Rough figures, taken from calculations and perturbed at random.

The approximate HSE06 hybrid DFT data give the binding energy E_b (positive = bound) for Fermi level in the middle of the gap for N on P's site next to Zn on Ga's site in zinc-blende GaP (F-43m) as about 0.27 eV.
Based on approximate HSE06 hybrid DFT, the binding energy E_b (positive = bound) for (Ga_{Si}–V_{Si})′ formed from Ga_{Si}′ + V_{Si}^{×} for the Ga_{Si}–V_{Si} center in Si-I is estimated at about 0.8 eV.
Estimated binding energy E_b (positive = bound) for (Zn_{In}–V_{P})^{••} formed from Zn_{In}′ + V_{P}^{•••} for Zn on In's site next to a vacancy of P in zinc-blende InP (F-43m) (approximate HSE06 hybrid DFT): about 1.18 eV.
For the V_{O}–V_{O} center in bixbyite In2O3 (Ia-3, cubic), the binding energy E_b (positive = bound) for Fermi level at the host's own trapped hole's level expected from approximate HSE06 hybrid DFT is -1.2 eV.
This section concerns C on O's site next to Mg on Hf's site in monoclinic HfO2 (P21/c), whose binding energy E_b (positive = bound) for (C_{O}–Mg_{Hf})′′ formed from C_{O}^{×} + Mg_{Hf}′′ in approximate r2SCAN meta-GGA is about 0.2 eV.
Approximate HSE06 hybrid DFT puts the binding energy E_b (positive = bound) for Fermi level at the valence band maximum for the Te_{P}–Te_{P} center in 3C-GaP at -0.51 eV.
Q: What is the approximate PBE0 binding energy E_b (positive = bound) for (C_{Al}–N_{O})^{••••} formed from C_{Al}^{•} + N_{O}^{•••} for the C_{Al}–N_{O} center in alpha-Al2O3 (remark: C_Al–N_O(+4) has rearranged away from the named sites)? A: 3.12 eV.
Property: binding energy E_b (positive = bound) for (Hf_{Y}–Hf_{Y})^{×} formed from Hf_{Y}^{×} + Hf_{Y}^{×}; system: the Hf_{Y}–Hf_{Y} center in bixbyite Y2O3; approximate HSE06 hybrid DFT value: about -0.1 eV.
Our approximate PBE0 estimate of the binding energy E_b (positive = bound) for (Mg_{In}–Mo_{In})^{•} formed from Mg_{In}′ + Mo_{In}^{••} for the Mg_{In}–Mo_{In} center in cubic In2O3 is about 0.23 eV.
Next is the Sn_{Hf}–N_{i} center in baddeleyite-type HfO2 (remark: N_i(-3) can rearrange into a lower defect; the host may rearrange around N_i(-3); N_i can rearrange into a lower defect), where approximate r2SCAN meta-GGA puts the binding energy E_b (positive = bound) for (Sn_{Hf}–N_{i})′′′ formed from Sn_{Hf}^{×} + N_{i}′′′ at about 0.0 eV.
In the approximate PBE0 description of Ca on Zr's site next to Mg on Zr's site in monoclinic ZrO2 (P21/c), the binding energy E_b (positive = bound) for (Ca_{Zr}–Mg_{Zr})′′′′ formed from Ca_{Zr}′′ + Mg_{Zr}′′ is -0.32 eV.
Within approximate PBE0, the binding energy E_b (positive = bound) for (Si_{Al}–H_{i})^{••} formed from Si_{Al}^{•} + H_{i}^{•} for the Si_{Al}–H_{i} center in alpha-Al2O3 (R-3c, rhombohedral) comes to -0.2 eV.
Property: binding energy E_b (positive = bound) for Fermi level in the middle of the gap; system: the S_{C}–S_{C} center in 4H-SiC (remark: S_C–S_C(+4) may not be converged); approximate HSE06 hybrid DFT value: -1.7 eV.
Entry for the Ga_{Sn}–In_{Sn} center in rutile SnO2 (P4_2/mnm, tetragonal) (remark: the host may rearrange around Ga_Sn–In_Sn(0)): approximate HSE06 hybrid DFT binding energy E_b (positive = bound) for (Ga_{Sn}–In_{Sn})^{×} formed from Ga_{Sn}^{×} + In_{Sn}^{×} = about 0.71 eV.
Within approximate PBE0, the binding energy E_b (positive = bound) for (Ge_{Si}–Ge_{Si})^{×} formed from Ge_{Si}^{×} + Ge_{Si}^{×} for the Ge_{Si}–Ge_{Si} center in α-quartz SiO2 (P3_221, trigonal) comes to -0.1 eV.
The approximate PBE0 functional places the binding energy E_b (positive = bound) for (Y_{Hf}–V_{O})′′′ formed from Y_{Hf}′ + V_{O}′′ for the Y_{Hf}–V_{O} center in zircon-type HfSiO4 at -0.82 eV.
